# Approximate values from a learned model

ML-r²SCAN run on Ni3CrLa2Sb4 (P-4m2) finished: predicted band gap = 0.00 eV
ML-HSE run on Ti3Mg2O8 (P6_3mc), niobium dopant on a titanium site (NbTi) (remark: further charges may be stable) finished: transition level above valence band (+1/0) = 3.66 eV
ML-r²SCAN run on TiPO4F (C2/c) (remark: without LO-TO splitting) finished: top optical phonon = 1144 cm-1
ML-r²SCAN run on Ga in the Co matrix (T = 550 K) finished: free energy of segregation to grain boundaries = -0.20 eV
ML-r²SCAN run on non-crystalline Si-Zn-Mg-Al-O (cation ratio Si:Zn:Mg:Al = 57:18:17:8) (remark: a learned potential made the glass) finished: static dielectric constant = 6.39
ML-r2SCAN+rVV10 run on KRaHfUO6 (P1) finished: predicted band gap = 1.83 eV
an ML model of a dielectric-dependent hybrid + spin-orbit coupling run on KNbO3/PbSnO3 heterojunction, coherently strained to (001)-oriented CaTiO3 (remark: this method failed a lab check) finished: hole barrier from the first layer into the second = -0.68 eV
ML-GGA-PBEsol run on SnAu2BaTe4 (P3m1) finished: shear modulus = 9.6 GPa
ML-r²SCAN run on InNiAl (F-43m) finished: bulk modulus = 106 GPa
ML-RPBE run on InP(110) (F-43m) finished: adsorption energy of H by RPBE = 0.45 eV
ML-r2SCAN+rVV10 run on non-crystalline Si/Nb-doped TiO2 (17 cation % Si and 6 cation % Nb) (remark: a learned potential made the glass) finished: formation energy = -3.20 eV/atom
ML-HSE run on BiCoCrTa (P-1) finished: predicted band gap = 0.00 eV
ML-r2SCAN+rVV10 run on AgFe3Ti2CS6 (P-3m1), neutral silver vacancy (VAg), Ag-rich finished: defect formation energy = 0.24 eV
ML-r²SCAN run on Ca2Hf3 (Fdd2) finished: predicted band gap = 0.00 eV
ML-r²SCAN run on non-crystalline Si0.671C0.329:H (15 at.% H, density 1.937 g/cm³) (remark: a learned potential made the glass) finished: static dielectric constant = 11.1
ML-r²SCAN run on NbBi2O5 (P2), neutral niobium vacancy (VNb), Nb-rich finished: defect formation energy = 4.60 eV
ML-r²SCAN run on RhNdSr3O6 (R-3c) finished: hole mass = 4.5 m_e
ML-r²SCAN run on Cr2SiO4 (I-42d) finished: predicted band gap = 1.91 eV
ML-r²SCAN run on film of crystalline Zr3Sc on HfO2 (remark: a learned potential made the glass) finished: unrelaxed work of separation = 4.08 J/m²
ML-r²SCAN run on TiCu2S3 (P2_1/m) finished: electronic permittivity by r2SCAN = 10.7
ML-r2SCAN+rVV10 run on melt-quenched amorphous Zr0.92La0.08O0.765N0.796 (remark: a learned potential made the glass) finished: Young's modulus = 142 GPa
ML-r2SCAN+rVV10 run on Ge2SiTe3 (P3m1), at 300 K finished: isotopically pure lattice thermal conductivity = 2.55 W/(m K)
ML-r²SCAN run on NiMn8Mg3(02-21) (R3m) finished: surface energy = 1.41 J/m2
an ML model of a dielectric-dependent hybrid + spin-orbit coupling run on β-Al0.25In0.5Ga1.25O3/β-Al1.5In0.25Ga0.25O3 heterojunction, coherently strained to (010)-oriented β-Al1.5Ga0.5O3 (remark: this method failed a lab check) finished: electron barrier from the first layer into the second = 1.41 eV
ML-r²SCAN run on GaCuO (P6/mmm) finished: energy of formation = -0.86 eV/atom
ML-GGA-PBEsol run on Ir3Pd2Sr (P6/mmm) finished: shear modulus = 84 GPa
ML-r2SCAN+U run on TlCrPO4F (P-1) finished: bulk modulus = 62 GPa
ML-r2SCAN+rVV10 run on MgTe(11-20) on top of Bi2Te3(0001) (remark: this method failed a lab check) finished: work of separation = 0.22 J/m²
ML-r²SCAN run on SrCO (C2/m) (remark: without LO-TO splitting) finished: top optical phonon = 2151 cm-1
ML-r2SCAN+rVV10 with HSE06 band edges run on Cmcm NbB(111) on Cmc21 Si2N2O(100) (remark: this method failed a lab check) finished: electron barrier = 3.74 eV
ML-r²SCAN run on Mn (P4_132), dilute Ge solute finished: heat of solution from its element = -0.59 eV
ML-r2SCAN+rVV10 run on Cd2TeSe (I-42d) finished: mean linear thermal expansion at 300 K = 4.2 ppm/K